Machine-learning estimates, not calculations

Pm-3m ScPt(110) on P6/mmm MgB2(10-11) / surrogate r²SCAN+rVV10 / separation work 2.45 J m⁻²
P-62m Pd2Si(11-21) on I4/mmm Pa(110) / surrogate r²SCAN+rVV10 / separation work 3.48 J m⁻²
Fd-3m C(110) on Pbcm TlF(100) / surrogate r²SCAN+rVV10 / separation work 0.47 J m⁻²
Gd3NbO7(010) (Cmcm) on a La3TaO7(100) (Cmcm) substrate / surrogate r²SCAN+rVV10 / separation work 0.99 J m⁻²
Fm-3m ThN(111) on P6/mmm ZrB2(0001) / surrogate r²SCAN+rVV10 / separation work 4.84 J m⁻²
LaS(100) (Fm-3m) on a MoGe2(001) (Pnma) substrate / surrogate r²SCAN+rVV10 / separation work 1.81 J m⁻²
Hf(0001) (P63/mmc) on a MgBr2(0001) (P-3m1) substrate / surrogate r²SCAN+rVV10 (remark: this method failed a lab check: work of separation) / separation work 0.29 J m⁻²
Rh(110) (Fm-3m) on a Dy2O3(110) (Ia-3) substrate / surrogate r²SCAN+rVV10 (remark: this method failed a lab check: work of separation) / separation work 2.06 J m⁻²
Cmcm Gd3NbO7(010) on I4/mmm BaO2(001) / surrogate r²SCAN+rVV10 / separation work 0.72 J m⁻²
LuRh2(100) (Fd-3m) on a CdSe(100) (F-43m) substrate / surrogate r²SCAN+rVV10 (remark: this method failed a lab check: work of separation) / separation work 1.89 J m⁻²
Bi2Ru2O7(111) (Fd-3m) on an AuSn(0001) (P63/mmc) substrate / surrogate r²SCAN+rVV10 / separation work 1.37 J m⁻²
ZrTe(11-20) (P-6m2) on a Cu3Ge(001) (Pmmn) substrate / surrogate r²SCAN+rVV10 / separation work 1.51 J m⁻²
CrB(111) (Cmcm) on a Cr3C(001) (Pnma) substrate / surrogate r²SCAN+rVV10 / separation work 6.26 J m⁻²
PtCoO2(0001) (R-3m) on a SrIn2P2(0001) (P63/mmc) substrate / surrogate r²SCAN+rVV10 (remark: this method failed a lab check: work of separation) / separation work 3.69 J m⁻²
NiSi2(110) (Fm-3m) on a NbTe4(110) (P4/mcc) substrate / surrogate r²SCAN+rVV10 / separation work 0.71 J m⁻²
Bi(0001) (R-3m) on an AlSb(111)A (F-43m) substrate / surrogate r²SCAN+rVV10 (remark: this method failed a lab check: work of separation) / separation work 0.54 J m⁻²
HfIr3(110) (Pm-3m) on a Bi2Sn2O7(110) (Fd-3m) substrate / surrogate r²SCAN+rVV10 (remark: this method failed a lab check: work of separation) / separation work 3.09 J m⁻²
NaErS2(0001) (R-3m) on a TiS2(0001) (P-3m1) substrate / surrogate r²SCAN+rVV10 / separation work 0.39 J m⁻²
Fm-3m VH2(111) on Im-3m Fe(100) / surrogate r²SCAN+rVV10 / separation work 3.65 J m⁻²
Cu3Al(100) (Pmmn) on a ScAlO3(110) (Pnma) substrate / surrogate r²SCAN+rVV10 (remark: this method failed a lab check: work of separation) / separation work 1.27 J m⁻²
CaPtO3(010) (Cmcm) on an AlGaN2(010) (Pmc21) [wurtzite (10-10)] substrate / surrogate r²SCAN+rVV10 / separation work 1.21 J m⁻²
HfTe2(0001) (P-3m1) on a Pd(100) (Fm-3m) substrate / surrogate r²SCAN+rVV10 / separation work 1.53 J m⁻²
Al(001)/Ta-terminated Ta2N(0001) stack / surrogate r²SCAN+rVV10 (remark: this method has passed no lab check, and failed one on pairs that react) / ideal work of separation (W_sep) 4.29 J m⁻²
Ni3C(01-12) (R-3c) on a CuInS2(101) (I-42d) substrate / surrogate r²SCAN+rVV10 (remark: this method failed a lab check: work of separation) / separation work 2.35 J m⁻²
Fm-3m GeTe(110) on Pnma PrScO3(001) / surrogate r²SCAN+rVV10 / separation work 0.96 J m⁻²
Sb(01-15) (R-3m) on a HoHg(100) (Pm-3m) substrate / surrogate r²SCAN+rVV10 / separation work 2.18 J m⁻²
ScB2(0001) (P6/mmm) on a Nb3Te(110) (Pm-3n) substrate / surrogate r²SCAN+rVV10 / separation work 7.31 J m⁻²
Y5Si3(10-10) (P63/mcm) on a Mo2N(001) (I41/amd) substrate / surrogate r²SCAN+rVV10 / separation work 3.07 J m⁻²
Au(111) (Fm-3m) on a NiGe(001) (Pnma) substrate / surrogate r²SCAN+rVV10 / separation work 2.13 J m⁻²
CdBr2(0001) (P63mc) on a Ca3SiO(110) (Pnma) substrate / surrogate r²SCAN+rVV10 / separation work 0.42 J m⁻²
P63/mmc Zr(0001) on P6/mmm NbB2(0001) / surrogate r²SCAN+rVV10 / separation work 7.63 J m⁻²
PtAl(100) (P213) on a GaAs(100) (F-43m) substrate / surrogate r²SCAN+rVV10 (remark: this method failed a lab check: work of separation) / separation work 1.61 J m⁻²